Estimates, from a fitted model

For each compound: ML-estimated highest phonon frequency [cm^-1]; ML-estimated point of fusion [K]; ML-estimated linear thermal expansion coefficient [10⁻⁶/K]
Ce5As2Cl3O9 = 690 1700 11.9
Mn3As4 (P21/c) = 260 1100 17.2
Mn<sub>0.6</sub>Fe<sub>0.4</sub>CO<sub>3</sub> = 1446 1200 11.7
FeGa<sub>2</sub>O<sub>10</sub>Se<sub>3</sub> = 886 1000 12.9
Ca2O4 = 897 1700 16.7
GaSe2 = 307 1100 12.4
Ce<sub>2</sub>Se<sub>2</sub>O = 329 2000 13.4
Mg<sub>2</sub>InVTe<sub>6</sub> (magnesium indium vanadium telluride) = 306 940 13.7
Cs<sub>2</sub>LiInI<sub>6</sub> (cesium lithium indium iodide) = 221 700 37.8
ZnYFeO<sub>4</sub> (zinc yttrium iron oxide) (R-3m) = 664 1800 8.1
Eu2Pt2O7 = 645 1900 6.5
K<sub>4</sub>PdO<sub>3</sub> (potassium palladium oxide) = 517 1100 25.9
Na<sub>2</sub>Mn<sub>3</sub>CoO<sub>8</sub> (sodium manganese cobalt oxide) (Fd-3m) = 664 1400 13.7
V<sub>2</sub>ZnS<sub>4</sub> (vanadium zinc sulfide) = 409 1600 10.1
Mg<sub>0.3</sub>SiNi<sub>1.7</sub>O<sub>4</sub> (Pnma) = 973 1900 10.2
MnCu<sub>2</sub>H<sub>4</sub>C<sub>6</sub>N<sub>2</sub> (P2<sub>1</sub>) = 2925 710 16.1